Surrogate-model predictions

AlAs in F-43m, Bi migration by the interstitial mechanism, zinc-blende, charge +1; estimated HSE06; migration barrier: 1.2 eV
BeO in P63mc, La migration by the interstitial mechanism, wurtzite, charge +3; estimated r2SCAN; migration barrier: 2.34 eV
SnO in P4/nmm, Mn migration by the interstitial mechanism, tetragonal, charge +1; estimated r2SCAN; migration barrier: 0.55 eV
fcc Au in Fm-3m, cubic, vacancy-mediated Li diffusion on the Au sublattice; ML-r2SCAN; migration barrier: 0.39 eV
rhombohedral LiTaO3 in R3c, rhombohedral, H_i migration, -1 charge state; estimated r2SCAN; migration barrier: 0.71 eV
bulk 2H-MoS2 in P63/mmc, hexagonal, P_i migration, -1 charge state; ML-r2SCAN; migration barrier: 0.99 eV
bixbyite Sc2O3 in Ia-3, cubic, Sb_i migration, +5 charge state; estimated HSE06; migration barrier: 2.44 eV
θ-Al2O3 in C2/m, monoclinic, As_i migration, neutral; surrogate r2SCAN; migration barrier: 0.29 eV
C in Fd-3m, Au migration by the vacancy mechanism, diamond-cubic, on C's site, paired with a vacancy of C, charge 0; ML-estimated r2SCAN; migration barrier: 8.55 eV
tetragonal ZrO2 in P42/nmc, tetragonal, vacancy-mediated Mg diffusion on the Zr sublattice, -6 charge state; ML-estimated r2SCAN; migration barrier: 2.44 eV
CdTe in F-43m, Ta migration by the interstitial mechanism, zinc-blende, charge 0; surrogate r2SCAN; migration barrier: 1.03 eV
orthorhombic YF3 in Pnma, orthorhombic, As_i migration, -1 charge state; ML-r2SCAN; migration barrier: 0.58 eV
InP in F-43m, Pt migration by the interstitial mechanism, zinc-blende, charge +2; ML-r2SCAN; migration barrier: 0.99 eV
WC-type TaN in P-6m2, hexagonal, vacancy-mediated Zn diffusion on the N sublattice; ML-r2SCAN; migration barrier: 4.75 eV
ordered zincblende InGaAs2 in P-4m2, tetragonal, Mn_i migration, +1 charge state; estimated r2SCAN; migration barrier: 0.43 eV
wurtzite AlN in P63mc, hexagonal, As_i migration, +1 charge state; ML-estimated r2SCAN; migration barrier: 1.13 eV
cuprite Cu2O in Pn-3m, cubic, B_i migration, +3 charge state; ML-predicted HSE06; migration barrier: 0.96 eV
3C-SiC in F-43m, cubic, vacancy-mediated La diffusion on the Si sublattice, +3 charge state; surrogate HSE06; migration barrier: 6.12 eV
diamond-cubic Si in Fd-3m, cubic, vacancy-mediated Hf diffusion on the Si sublattice, -1 charge state; ML-predicted r2SCAN; migration barrier: 2.23 eV
zircon-type ZrSiO4 in I41/amd, tetragonal, As_i migration, -1 charge state; ML-predicted HSE06; migration barrier: 0.64 eV
rutile SnO2 in P42/mnm, tetragonal, vacancy-mediated Br diffusion on the O sublattice, +3 charge state; estimated r2SCAN; migration barrier: 2.23 eV
ordered zincblende SiGe in F-43m, cubic, C_i migration, -2 charge state; ML-predicted r2SCAN; migration barrier: 0.96 eV
zincblende ZnTe in F-43m, cubic, Se_i migration, neutral; ML-estimated HSE06; migration barrier: 0.67 eV